Estimates for ideal, clean interfaces

Task: estimate the ML-estimated r²SCAN+rVV10 result for Pnnm InS(010) on P-62m NaO(10-10).
Answer: ideal work of separation 1.12 J/m^2